Estimates for ideal, clean interfaces

estimated r²SCAN+rVV10 predicts that the graphite-type C (0001)/Ba (110) interface (remark: this method failed its lab check) has a work of separation of 0.65 J/m². estimated r²SCAN+rVV10 gives NbP (101) (I41md) on top of ScPdSb (110) (F-43m) (remark: this method failed a lab check: work of separation) a work of separation of 2.09 J/m².